Machine-learning estimates, not calculations

formula & space group & case & theory & remark & result \\
\hline
zinc-blende SiGe & F-43m & nearest-neighbor pair of a C_i interstitial and substitutional nitrogen on the silicon sublattice, an ordered alloy & surrogate HSE06 & shallow levels aren't counted & (+1/0) level measured from the valence band maximum 0.22 eV \\
baddeleyite-type HfO2 & - & nearest-neighbor pair of a chromium atom at an interstitial site and tungsten substituting for hafnium & ML-estimated HSE06 & shallow levels aren't counted & thermodynamic +1/0 level above the valence band 3.75 eV \\
m-ZrO2 & - & Be on Zr's site next to Nb on Zr's site & estimated HSE06 & shallow levels aren't counted & ε(+1/-1) referenced to the valence band edge 1.23 eV \\
α-quartz SiO2 & - & F occupying one O site directly beside Y substituting for Si & ML-predicted HSE06 & shallow levels aren't counted & transition level above valence band (0/-2) 6.52 eV \\
hexagonal La2O3 & - & N_O substitution paired with interstitial fluorine & ML-predicted HSE06 & shallow levels aren't counted & transition level for +2/+1 relative to the VBM 1.97 eV \\
hafnon (HfSiO4) & - & 1NN complex of substitutional Mn on the Si site with Cu occupying one Si site & estimated HSE06 & shallow levels aren't counted & -3/-4 charge-state transition energy above the VBM 4.37 eV \\
B1 MgO & - & single Ba atom replacing Mg in the first coordination shell of N on the O sublattice & surrogate HSE06 & shallow levels aren't counted & (+1/0) level measured from the valence band maximum 1.64 eV \\
HfZrO4 & Pc & Ti on Hf's site next to W on Hf's site, an ordered alloy & surrogate HSE06 & shallow levels aren't counted & transition level above valence band (0/-1) 3.75 eV \\